Surrogate-model predictions

{"formula": "BaAgP(10-10) [P6_3/mmc] covered by Cr2AlC(0001) [P6_3/mmc]", "xc": "ML-estimated r2SCAN+rVV10", "remark": "this method failed a lab check: work of separation", "work of separation [J/m²]": 1.47}
{"formula": "CuZn(110) bonded to CaZrO3(001) (orthorhombic perovskite type)", "xc": "ML-estimated r2SCAN+rVV10", "remark": "this method failed a lab check: a work of adhesion's change between two substrates", "work of separation [J/m²]": 0.99}
{"formula": "Ti(0001) [P6_3/mmc] covered by W(100) [Im-3m]", "xc": "ML-estimated r2SCAN+rVV10", "work of separation [J/m²]": 5.64}
{"formula": "Au2O3(110) [Fdd2] covered by LaRh(010) [Cmcm]", "xc": "ML-estimated r2SCAN+rVV10", "remark": "this method failed a lab check: work of separation", "work of separation [J/m²]": 5.61}
{"formula": "Au(111) bonded to GeO2(110) (rutile structure)", "xc": "ML-estimated r2SCAN+rVV10", "remark": "this method failed a lab check: a work of adhesion's change between two substrates", "work of separation [J/m²]": 0.64}
{"formula": "P-3m1 BaMg2Bi2(0001) on P63/mmc MoTe2(0001)", "xc": "ML-estimated r2SCAN+rVV10", "work of separation [J/m²]": 0.4}
{"formula": "Cr2O3(01-12) [R-3c] covered by Ca3VN3(100) [Cmcm]", "xc": "ML-estimated r2SCAN+rVV10", "work of separation [J/m²]": 1.86}
{"formula": "CsS(011) [Immm] covered by InN(10-10) [P6_3mc]", "xc": "ML-estimated r2SCAN+rVV10", "work of separation [J/m²]": 0.77}
{"formula": "ZnF2(110) [P4_2/mnm] covered by PbTe(110) [Fm-3m]", "xc": "ML-estimated r2SCAN+rVV10", "work of separation [J/m²]": 0.59}
{"formula": "TmIn3(110) [Pm-3m] covered by Nb5Te4(100) [I4/m]", "xc": "ML-estimated r2SCAN+rVV10", "work of separation [J/m²]": 0.99}
{"formula": "P-43m Cu3TaSe4(100) on P-43m Cu3NbS4(100)", "xc": "ML-estimated r2SCAN+rVV10", "work of separation [J/m²]": 1.24}
{"formula": "InVO4(010) [Cmcm] covered by La(111) [Fm-3m]", "xc": "ML-estimated r2SCAN+rVV10", "remark": "this method failed a lab check: work of separation", "work of separation [J/m²]": 3.71}
{"formula": "I4/mcm Nb5Si3(110) on R-3c IrF3(10-14)", "xc": "ML-estimated r2SCAN+rVV10", "remark": "this method failed a lab check: work of separation", "work of separation [J/m²]": 4.04}
{"formula": "W(110) on Ti-ended Ti3SiC2(0001) (312 MAX structure)", "xc": "ML-estimated r2SCAN+rVV10", "remark": "this method has passed no lab check, and failed one on pairs that react", "work of separation [J/m²]": 5.16}
{"formula": "Y(0001) bonded to NiGe(210) (MnP type)", "xc": "ML-estimated r2SCAN+rVV10", "remark": "this method has passed no lab check, and failed one on pairs that react", "work of separation [J/m²]": 3.1}
{"formula": "NaF(100) [Fm-3m] covered by NiSi2(110) [Fm-3m]", "xc": "ML-estimated r2SCAN+rVV10", "remark": "this method failed a lab check: work of separation", "work of separation [J/m²]": 0.32}
{"formula": "LaSeF(10-12) [P6_3/mmc] covered by Nb2GaC(0001) [P6_3/mmc]", "xc": "ML-estimated r2SCAN+rVV10", "remark": "this method failed a lab check: work of separation", "work of separation [J/m²]": 2}
{"formula": "MgS(100) [Fm-3m] covered by CaSb2O6(10-12) [P-31m]", "xc": "ML-estimated r2SCAN+rVV10", "work of separation [J/m²]": 0.95}
{"formula": "MoS2(0001) [P6_3/mmc] covered by Ta3AlC2(0001) [P6_3/mmc]", "xc": "ML-estimated r2SCAN+rVV10", "remark": "this method failed a lab check: work of separation", "work of separation [J/m²]": 2.16}
{"formula": "CoSi2(111) [Fm-3m] covered by NbGe2(10-11) [P6_222]", "xc": "ML-estimated r2SCAN+rVV10", "work of separation [J/m²]": 2.46}
{"formula": "Hf2S(0001) [P6_3/mmc] covered by CoGe2(111) [Cmce]", "xc": "ML-estimated r2SCAN+rVV10", "work of separation [J/m²]": 3.77}
{"formula": "Pnma LaYO3(100) on P-4m2 AlInAs2(001) [zincblende (100)]", "xc": "ML-estimated r2SCAN+rVV10", "work of separation [J/m²]": 0.96}
{"formula": "P6/mmm ZrB2(10-11) on P42/mnm RuO2(110)", "xc": "ML-estimated r2SCAN+rVV10", "work of separation [J/m²]": 3.16}
{"formula": "InF3(0001) [R-3c] covered by AlTi4N3(0001) [P6_3/mmc]", "xc": "ML-estimated r2SCAN+rVV10", "remark": "this method failed a lab check: work of separation", "work of separation [J/m²]": 4.82}